Surrogate-model predictions

We ran surrogate r2SCAN+rVV10 on cubic TmIn$_{3}$ (100) on top of tetragonal ScPO$_{4}$ (110) (remark: this method failed a lab check: work of separation) and found that its work of interfacial separation is 0.88 J m⁻².

We ran surrogate r2SCAN+rVV10 on Mg (0001) deposited on Mg-terminated aluminium diboride-type MgB$_{2}$ (0001) (remark: this method has passed no lab check, and failed one on pairs that react) and found that its work of separation (WoS) is 1.48 J m⁻².

We ran surrogate r2SCAN+rVV10 on cubic ScAl$_{3}$ (110) on top of hexagonal Ta$_{2}$GaC (0001) and found that its work of interfacial separation is 3.65 J m⁻².

When cubic AuZn (111) on top of hexagonal Hf$_{5}$Ge$_{3}$ (0001) is calculated with surrogate r2SCAN+rVV10, the work of interfacial separation is 3.56 J m⁻².

When tetragonal TaAs (101) on top of cubic KBr (110) is calculated with surrogate r2SCAN+rVV10 (remark: this method failed a lab check: work of separation), the work of interfacial separation is 0.39 J m⁻².

We ran surrogate r2SCAN+rVV10 on P63/mmc PtSb(10-10) on Fddd TiSi2(001) and found that its work of interfacial separation is 1.56 J m⁻².

When hexagonal Ru$_{7}$B$_{3}$ (10$\bar{1}$0) on top of hexagonal WN (0001) is calculated with surrogate r2SCAN+rVV10, the work of interfacial separation is 6.26 J m⁻².

When cubic LuMg (100) on top of tetragonal Ba$_{2}$ZrS$_{4}$ (001) is calculated with surrogate r2SCAN+rVV10 (remark: this method failed a lab check: work of separation), the work of interfacial separation is 1.26 J m⁻².

We ran surrogate r2SCAN+rVV10 on cubic LaPd$_{3}$ (111) on top of orthorhombic CaSO$_{4}$ (001) (remark: this method failed a lab check: work of separation) and found that its work of interfacial separation is 0.53 J m⁻².

We ran surrogate r2SCAN+rVV10 on tetragonal PdHg (111) on top of hexagonal Y$_{5}$Si$_{3}$ (10$\bar{1}$0) and found that its work of interfacial separation is 3.32 J m⁻².

When Fddd TiGe2(010) on P-3m1 PtSe2(0001) is calculated with surrogate r2SCAN+rVV10, the work of interfacial separation is 0.6 J m⁻².

When rhombohedral PdCoO$_{2}$ (0001) on top of cubic GeTe (110) is calculated with surrogate r2SCAN+rVV10 (remark: this method failed a lab check: work of separation), the work of interfacial separation is 2.97 J m⁻².